Machine-learning estimates, not calculations

Calculations on fcc Al (111)/bcc Li (111) with ML-estimated r²SCAN+rVV10 yield a W_sep of 1.4 J m-2.
With ML-estimated r²SCAN+rVV10, we obtain for cubic Ir (111)/L12 HfIr3 (111) a W_sep of 6.1 J m-2.
Calculations on Im-3m Fe(110) on C2/m Ni3Sn4(001) with ML-estimated r²SCAN+rVV10 yield a W_sep of 3.3 J m-2.
Calculations on Fe (110) deposited on NaTaO3 (010) (orthorhombic perovskite type) with ML-estimated r²SCAN+rVV10 (remark: this method failed a lab check: a work of adhesion's change between two substrates) yield a W_sep of 0.7 J m-2.